Surrogate-model predictions for materials that may not exist (not simulated directly)

With ML-r2SCAN+U shifted to the HSE06 gap, we obtain for CoS3O9 (Cc) a long-wavelength index of refraction of 1.65.
With ML-r2SCAN+rVV10 shifted to the HSE06 gap, we obtain for C14H10ClAs3O4 (P-1, no. 2) a long-wavelength index of refraction of 1.88.